Machine-learning estimates, not calculations

- α-quartz SiO2, empty O lattice site with a single Fe atom replacing Si as its nearest neighbour: ML-HSE06 neutral complex dissociation energy 2.42 eV